These calculated values have been blurred a little, so none is exact

At the approximate HSE06 level, As on the C site next to a missing C atom in diamond (C) shows a thermodynamic charge transition level (0/-1) from the valence band of 1.12 eV.
At the approximate HSE06 level, N substituting for O as a nearest neighbour of an extra F atom between lattice sites in monoclinic ZrO2 (remark: N_O–F_i(+4) can rearrange into a lower defect; the host may rearrange around N_O–F_i(+4); N_O–F_i(+3) can rearrange into a lower defect; the host may rearrange around N_O–F_i(+3); N_O–F_i can rearrange into a lower defect) shows a ε(+4/+3) − E_V of 1.36 eV.
According to approximate HSE06, a vacancy of As next to a vacancy of B in cubic BAs (F-43m) (remark: v_As–v_B(-1) can rearrange into a lower defect; v_As–v_B can rearrange into a lower defect) has a thermodynamic 0/-1 level above the valence band of 0.85 eV.
At the approximate HSE06 level, carbon replacing an aluminum atom paired with a Ge_Al substitution in alpha-Al2O3 (R-3c) (remark: C_Al–Ge_Al(-4) can rearrange into a lower defect; C_Al–Ge_Al(-4) has rearranged away from the named sites; the host may rearrange around C_Al–Ge_Al(-4); C_Al–Ge_Al(-4) may not be converged; C_Al–Ge_Al(-6) has rearranged away from the named sites; some electrons of C_Al–Ge_Al(-6) may be the host's own; C_Al–Ge_Al(-6) may not be converged) shows a -4/-6 thermodynamic level (from VBM) of 7.7 eV.
At the approximate HSE06 level, the 1NN complex of substitutional Y on the Hf site with a single W atom replacing Hf in HfZrO4 (Pc) (an ordered alloy) shows a thermodynamic -1/-2 level above the valence band of 5.19 eV.
At the approximate HSE06 level, the V_Ca defect directly beside a single Na atom replacing Ca in alpha-CaF2 (remark: Na_Ca–v_Ca(-3) may not be converged) shows a -2/-3 level, VBM-referenced of 3.09 eV.
According to approximate HSE06, O at an interstitial site paired with P occupying one Si site at nearest-neighbour distance in 4H-SiC (remark: at or just beyond a band edge in HSE06) has a +2/+1 level relative to the VBM of 0.23 eV.
At the approximate HSE06 level, an interstitial Li atom as a nearest neighbour of Lu at a site normally held by Hf in monoclinic HfO2 shows an energy of the +1/0 transition above the valence band top of 1.02 eV.